# Surrogate-model predictions

ML-r2SCAN meta-GGA run on ErSbO4 (space group C2/c) finished: density of states effective mass for electrons = 0.41 m₀
ML-r2SCAN+rVV10 with HSE06 band edges run on Ibam Ba2ZnAs2(110) on P4/nmm LaOF(001) finished: conduction band offset of Ba2ZnAs2 with respect to LaOF = -1.57 eV
ML-r2SCAN meta-GGA run on rhombohedral zinc gallium aluminum oxide (Zn3GaAlO6) (space group R3m), temperature: 300 K finished: median mean free path (MFP) of heat-conducting phonons = 110 nm
ML-r2SCAN+rVV10 and r2SCAN run on tetragonal CdRb2I2Cl2 (space group I4/mmm) finished: highest polar longitudinal optical phonon frequency = 253 1/cm
ML-r2SCAN meta-GGA run on monoclinic strontium zinc scandium oxide (Sr2ZnScO6) (space group P21/c) finished: lateral contraction ratio ν = 0.322
ML-r2SCAN meta-GGA run on trigonal yttrium gallium iridium oxide (YGaIrO6) (space group P-31c) finished: minimum lattice thermal conductivity = 1.33 W m-1 K-1
ML-r2SCAN meta-GGA run on hexagonal Au7Ir12Ag7Cu12Mg4 (space group P-6) finished: ρ × λ (best axis) = 11.7 ×10⁻¹⁶ Ω m²
ML-r2SCAN+rVV10 run on R-3m TlBiS2(10-14) on F-43m ZnSe(110) finished: interface dipole = -1.00 eV
ML-r2SCAN meta-GGA run on rhombohedral Fr3B12H12Cl (space group R-3m) finished: ab-plane hole mass = 3.3 m₀
ML-r2SCAN + SOC run on cubic HfOSe (space group P213) finished: energy separation of the spin-split valence bands = 1.70 meV
ML-r2SCAN meta-GGA run on Ti5Cr (space group Cmmm) finished: absorption cross section per particle volume (C_abs/V) for a small sphere immersed in water, 700 to 1350 nm = 5.47 μm²/μm³
ML-r2SCAN+U and HSE06 run on triclinic Co3CrAl6Mn2O18 (space group P-1) finished: double refraction = 0.158